Surrogate-model predictions

Formula	Symmetry	Case	Theory	Result
cubic BN	-	Hf_B-Cu_i pair	ML-estimated HSE06	energy released by the reaction Hf_B(+1) + Cu_i(+1) → Hf_B–Cu_i(+2) -0.15 eV
monoclinic HfO2	P21/c	first-neighbour pair formed by substitutional As on the Hf site and the K_i defect	ML-predicted HSE06	association energy for As_Hf(-3) + K_i(+1) → As_Hf–K_i(-2) 1.53 eV
θ-Al2O3	-	S-on-O substitution directly beside Te on the O sublattice	ML-predicted HSE06	defect-pair binding energy for S_O(0) + Te_O(+2) → S_O–Te_O(+2) 1.28 eV
diamond-cubic Ge	-	single N atom replacing Ge directly beside a single Te atom replacing Ge	ML-HSE06	binding energy evaluated at the conduction band's bottom 1.77 eV
wurtzite GaN	P63mc	Ga_i-Ga_i complex	estimated HSE06	equilibrium binding energy at the conduction band's bottom 1.37 eV
fluorite CaF2	-	nearest-neighbour pair of the Te_F substitutional defect and interstitial K	ML-estimated HSE06	complex binding energy for total charge 0 0.91 eV
zinc-blende ZnS	F-43m	nearest-neighbor pair of a N_i interstitial and an extra, interstitial H atom	estimated HSE06	binding energy (positive if they attract) (Fermi level at mid-gap) 2.03 eV
4H-SiC	-	Sc substituting for Si paired with the Se_Si substitutional defect at nearest-neighbour distance	estimated HSE06	binding energy of the +1 complex 1.05 eV
zircon, ZrSiO4	-	Sr occupying one Si site and the As-on-O substitution side by side	surrogate HSE06	binding energy (positive if they attract) (As_O(+1) + Sr_Si(-2) → As_O–Sr_Si(-1)) 2.17 eV
zinc-blende indium monophosphide	F-43m	vanadium at an interstitial site paired with a sulfur-on-phosphorus substitution	surrogate DFT-HSE06	pairing energy ((S(P)–vanadium(i))⁺³ formed from S(P)⁺¹ + vanadium(i)⁺², positive = bound) -0.71 eV
monoclinic ZrO2	P21/c	Li substituting for Zr beside Ga in place of one O atom	ML-estimated HSE06	binding energy of the complex formed via Ga_O(-1) + Li_Zr(-3) → Ga_O–Li_Zr(-4) 0.14 eV
rutile GeO2	P42/mnm	substitutional Mg on the Ge site adjacent to one Si atom in place of a host Ge atom	estimated HSE06	binding energy of the pair in charge state -1 0.28 eV
diamond cubic Si	Fd-3m	Al_Si-Au_Si pair	ML-estimated HSE06	binding energy (positive if they attract) (Al_Si(-1) + Au_Si(0) → Al_Si–Au_Si(-1)) 0.71 eV
bixbyite In2O3	-	single Cl atom replacing O directly beside interstitial O	ML-estimated HSE06	reaction energy gain for Cl_O(+1) + O_i(-2) → Cl_O–O_i(-1) 1.32 eV
zinc-blende GaAs	F-43m	complex of Mg on the Ga site and a Re_Ga substitution	ML-estimated HSE06	complex binding energy for total charge -1 0.09 eV
Si2N2O	Cmc21	As on O's site next to interstitial vanadium (V, which isn't a vacancy)	ML-estimated DFT-HSE06	binding energy (positive if they attract) (Fermi level at the valence band's top) -0.28 eV